Within an ML model of the study of a defect (r2SCAN, against HSE06's band edges), As on P's site in CsH2PO4 (I4/mmm) (remark: further charges may be stable) is found to have a ΔE_f of the defect at midgap under optimal growth conditions for its formation of 0.7 eV. Within ML-r2SCAN with HSE06 band edges, a S dopant on a H site in C₂₄H₁₆Cd₂N₁₈ (Pmn2₁, No. 31) (in the growth that favours it most) (remark: further charges may be stable) is found to have an energy of defect formation with the Fermi level at the gap centre of 1.6 eV.